## Pr₉Mg₅Ni₄ (space group P4/mmm)
ML-r2SCAN results
width of the hyperbolic frequency range: 0.000 eV

## C₁₄H₁₇P₃O₄Se (space group P1̄)
ML-r2SCAN results
r²SCAN energy gap without spin-orbit interaction: 3.49 eV

## InP(100)/PtAs₂(100)
ML-r2SCAN+rVV10 results
interfacial dipole: -0.31 eV

## Hf₃Rh₄Zn (space group P4/mmm)
ML-r2SCAN results
interband contribution to ε2 at 1.25 eV: 17.4